Rough figures, taken from calculations and perturbed at random.

Note on R-3c InF3(0001) on R-3c RhF3(0001): conduction offset (film less substrate) with approximate r²SCAN+rVV10 with HSE06 band edges is about 0.25 eV.
The predicted electron barrier for Ta3Sn on AlN(000-1) (remark: this method failed its lab check), using approximate r²SCAN with HSE06 band edges, is about 2.8 eV.
Method: approximate r2SCAN; property: partition energy (inside In0.5Al0.5P less inside In0.5Ga0.5P); structure: interfacial P-site Sb in the In0.5Al0.5P/In0.5Ga0.5P(001) heterostructure (1.55×10¹⁴ per cm²); value: about 0.19 eV.
As for Mn substituting for Ga or In at the In0.25Ga0.75N/GaN(0001) interface (2.85×10¹⁴ per cm²) (remark: a nearly equal site gives another shift), the segregation energy (from the interior of In0.25Ga0.75N) with approximate HSE06 comes out at about 0.1 eV.
[approximate r²SCAN (VASP, on a learned potential's structure, cutoff ev: 450, mesh ang: 32, semicore: True)] The segregation energy per defect for the Ru (11-23) grain boundary (structure 2) with a vacancy at the loose site is -0.2 eV.
